Crystal, Symmetry, Functional, Bulk modulus B0 [GPa]
Ga₃TcTh₂, P4mm, ML-r2SCAN, 99